Every entry in this file is a machine-learned estimate of what the listed functional would return, not a calculated or measured result. Some random noise has been added.

When one S atom in an interstitial position at the Ge(001) face beneath a layer of Zn (remark: an idealized interface) is treated with surrogate r2SCAN, the segregation energy (dopant energy at the best interface site minus that inside the semiconductor) is -2.8 eV.
The interfacial segregation energy for Te substituting for Si located at the Si(110)/Yb boundary (remark: an idealized interface), according to surrogate r2SCAN, is -2.35 eV.
The table lists the surrogate r2SCAN bulk-to-interface segregation energy for P at a site normally held by Si at the plane of contact between Ca and SiGe(110) (remark: an idealized interface) as -1.03 eV.
For As on a host lattice site where NbNi3 meets Si(111) (remark: an idealized interface), surrogate r2SCAN gives the bulk-to-interface transfer energy (dopant energy at the best interface site minus that in the semiconductor) as -0.4 eV.
In this work, the segregation energy (dopant energy at the best interface site minus that inside the semiconductor) for the Al interstitial at the interface that Si(110) forms with ErBi (relaxed from COD 1539423) (remark: an idealized interface) at the surrogate r2SCAN level is -3.2 eV.
Estimated interface segregation energy (lowest-energy interface site minus semiconductor bulk site) for Bi occupying one Ge site where HfSn (relaxed from COD 2310242) meets Ge(001) (remark: an idealized interface) (surrogate r2SCAN): -1.2 eV.
